Surrogate-model predictions

rhombohedral LaAlO3, N interstitial in charge state -3 / ML-estimated HSE06 / energy barrier for diffusion (excluding formation) 1.72 eV
wurtzite ZnO, Ge on interstitial sites with charge 0 / surrogate r2SCAN / diffusion barrier 0.84 eV
Ga2O3, Re_Ga + V_Ga complex with charge +1, β-phase / ML-predicted r2SCAN / activation energy for migration 2.86 eV
diamond, Fe on the C site paired with a C vacancy carrying total charge 0 / ML-r2SCAN / diffusion barrier 7.67 eV
InGaZnO4, Ta atom at an interstitial site with charge +3, ordered crystalline / surrogate r2SCAN / diffusion barrier 1.17 eV
GaN (space group P63mc), +5 state of diffusing Ta interstitials, wurtzite / surrogate HSE06 / migration barrier 1.87 eV
fluorite CaF2, Pd in interstitial configuration, q = 0 / ML-estimated HSE06 / migration enthalpy 0.76 eV
Al2O3, Fe in interstitial configuration [0], corundum / ML-predicted r2SCAN / long-range migration barrier 2.04 eV
BN (space group P63/mmc), migration of interstitial Cr, hexagonal, charge +1 / estimated r2SCAN / hopping barrier for long-range diffusion 0.32 eV
La2O3 (space group P-3m1), Nb in interstitial configuration, q = +3, hexagonal / estimated HSE06 / migration barrier 1.74 eV
GeO2 (space group P3121), interstitially diffusing B, q = -1, α-quartz / ML-predicted r2SCAN / activation energy for migration 2 eV
ZnS, Sb(i) in the -1 charge state, zinc-blende / ML-HSE06 / migration barrier 0.75 eV
MgO, interstitially diffusing Cr in the +2 charge state, rock-salt / ML-estimated r2SCAN / energy barrier for diffusion (excluding formation) 0.72 eV
zinc-blende GaP, N_P bound to a nearest-neighbour P vacancy [-2] / ML-estimated HSE06 / migration barrier 2.75 eV
BeO, -4 state of Be-site Fe with an adjacent Be vacancy, wurtzite / surrogate r2SCAN / activation energy for migration 1.91 eV
TiO2, Y_Ti with a neighbouring V_Ti with charge -5, rutile / ML-predicted r2SCAN / migration energy 1.98 eV
Ge, Fe interstitial, q = +3, diamond-cubic / ML-r2SCAN / migration barrier 0.59 eV
litharge-type SnO, interstitial Ti atom in charge state +4 / ML-predicted r2SCAN / long-range migration barrier 1.04 eV
Si (space group Fd-3m), In_Si + V_Si complex, q = -2, diamond-cubic / surrogate r2SCAN / migration enthalpy 1.93 eV
bcc Nb, P_Nb–V_Nb complex / surrogate r2SCAN / migration barrier 1.07 eV
SnO2 (space group P42/mnm), Cd_int with charge +2, rutile / ML-r2SCAN / energy barrier for diffusion (excluding formation) 0.18 eV
SiGe, Ru atom at an interstitial site, q = +1, ordered zinc-blende / ML-predicted r2SCAN / hopping barrier for long-range diffusion 0.95 eV
Ag, F on interstitial sites, fcc / estimated r2SCAN / rate-limiting migration barrier 0.33 eV
LiTaO3 (space group R3c), interstitial beryllium diffusion, rhombohedral, charge +2 / ML-estimated r2SCAN / migration barrier 0.95 eV
Cu2O (space group Pn-3m), Ni migration by the interstitial mechanism, cuprite, charge +2 / estimated r2SCAN / energy barrier for diffusion (excluding formation) 0.75 eV
4H-SiC, interstitial P atom in charge state +1 / ML-estimated r2SCAN / long-range migration barrier 1.73 eV
In2O3 (space group Ia-3), C_O + V_O complex carrying total charge +2, bixbyite / surrogate r2SCAN / migration barrier 1.79 eV
WS2 (space group P63/mmc), +3 state of interstitially diffusing P, bulk 2H / ML-HSE06 / kinetic barrier to long-range diffusion 1.17 eV
AlAs (space group F-43m), He migration by the interstitial mechanism, zinc-blende, charge 0 / surrogate HSE06 / migration enthalpy 0.98 eV
zinc-blende ZnTe, vacancy-mediated Be_Zn (V_Zn partner) [-2] / surrogate HSE06 / migration barrier 1.48 eV
Y2O3 (space group Ia-3), -3 state of Mn_Y + V_Y complex, bixbyite / ML-predicted HSE06 / rate-limiting migration barrier 2.35 eV
YOF (space group R-3m), interstitial W carrying total charge +1, rhombohedral / ML-predicted r2SCAN / migration enthalpy 1.52 eV